Task: estimate the ML-r2SCAN+rVV10 result for La4Mg5Mo3O17 (space group C2/m).
Answer: m$_e$* 5.4 mₑ

Task: estimate the ML-r2SCAN+rVV10 with HSE06 band edges result for Fd-3m ZnAl2O4(100) on I4/mmm Ba2ZrO4(001).
Answer: band offset VBM(ZnAl$_2$O$_4$) − VBM(Ba$_2$ZrO$_4$) -1.76 eV

Task: estimate the ML model of the study of a defect (r2SCAN, against HSE06's band edges) result for substitutional Al on the Zn site in tetragonal AgZn$_2$InTe$_4$ (space group I-42m, No. 121) (remark: further charges may be stable).
Answer: defect formation energy at mid-gap under the most favorable growth conditions 0.32 eV

Q: What does ML-r2SCAN+rVV10 give for amorphous W61Y25P14 oxide (remark: a learned potential made the glass)?
A: The modulus of elasticity in tension is 43.8 GPa.